According to ML-DFT-r2SCAN, the niobium arsenide Nb2As3 in C2/m has a bandwidth of hyperbolic dispersion of 0.000 eV.
At the ML-DFT-r2SCAN level, the palladium hydride PdH2 in I4/mmm shows a bandwidth of hyperbolic dispersion of 0.017 eV.
At the ML-DFT-r2SCAN level, the scandium zirconium selenide ScZrSe6 in Pm shows a bandwidth of hyperbolic dispersion of 0.745 eV.
At the ML-r2SCAN+rVV10 level, Sc4SnTe2Se in P2/m shows a bandwidth of hyperbolic dispersion of 0.001 eV.
According to ML-DFT-r2SCAN, Ti3Ag2Bi in P4/mmm has a bandwidth of hyperbolic dispersion of 0.000 eV.
At the ML-DFT-r2SCAN level, Y3Cu2In7 intermetallic in Cmmm shows a bandwidth of hyperbolic dispersion of 0.000 eV.
At the ML-DFT-r2SCAN level, the titanium iridium germanide Ti8IrGe2 in C2/m shows a bandwidth of hyperbolic dispersion of 0.000 eV.
At the ML-DFT-r2SCAN level, CoAsS2 in R-3m shows a bandwidth of hyperbolic dispersion of 0.422 eV.